K₄(CS₃)₂·3H₂O (C2/c) | ML-r2SCAN and r2SCAN+rVV10 | high-frequency dielectric constant: 3.04